Surrogate-model predictions

ML-estimated r2SCAN+rVV10 run on ScN(100)/RbBr(100) interface finished: interfacial work of separation = 0.3 J m-2
ML-estimated r2SCAN+rVV10 run on CuTe(001)/Th(100) interface finished: interfacial work of separation = 1.8 J m-2
ML-estimated r2SCAN+rVV10 run on LaMg₂(110)/MoB₂(101̄1) interface finished: interfacial work of separation = 3.6 J m-2
ML-estimated r2SCAN+rVV10 run on HoTe(100)/Ti₂N(110) interface finished: interfacial work of separation = 2.1 J m-2
ML-estimated r2SCAN+rVV10 run on Ba(110) on SrVO3(110) (cubic perovskite structure) (remark: this method has passed no lab check, and failed one on pairs that react) finished: interfacial work of separation = 1.5 J m-2
ML-estimated r2SCAN+rVV10 run on Fm-3m ScSe(100) on C2/m TiO(201) finished: interfacial work of separation = 1.3 J m-2
ML-estimated r2SCAN+rVV10 run on R-3m Ti8C5(01-12) on Fm-3m TiC(100) finished: interfacial work of separation = 4.5 J m-2
ML-estimated r2SCAN+rVV10 run on Ta₃Al₂C(100)/Sc₄C₃(100) interface (remark: this method failed a lab check: work of separation) finished: interfacial work of separation = 3.6 J m-2
ML-estimated r2SCAN+rVV10 run on NbIr(110)/AlO₂H(100) interface (remark: this method failed a lab check: work of separation) finished: interfacial work of separation = 0.8 J m-2
ML-estimated r2SCAN+rVV10 run on CoAl(110) on a Sn-terminated Ti₂SnC(0001) (211 MAX structure) substrate (remark: this method has passed no lab check, and failed one on pairs that react) finished: interfacial work of separation = 2.7 J m-2
ML-estimated r2SCAN+rVV10 run on P4/mmm Ba2Nb5O9(001) on Fm-3m PbS(100) (remark: this method failed a lab check: work of separation) finished: interfacial work of separation = 1.3 J m-2
ML-estimated r2SCAN+rVV10 run on WC(101̄0)/YSi(010) interface finished: interfacial work of separation = 3 J m-2
ML-estimated r2SCAN+rVV10 run on MgPd(100)/WC(101̄0) interface finished: interfacial work of separation = 3.2 J m-2
ML-estimated r2SCAN+rVV10 run on HoTe(100)/AlP(100) interface (remark: this method failed a lab check: work of separation) finished: interfacial work of separation = 1.2 J m-2
ML-estimated r2SCAN+rVV10 run on TiSe(101̄0)/cubic NbN(100) interface finished: interfacial work of separation = 1 J m-2
ML-estimated r2SCAN+rVV10 run on Ti₅Si₃(0001)/Bi₂Se₃(0001) interface (remark: this method failed a lab check: work of separation) finished: interfacial work of separation = 2.5 J m-2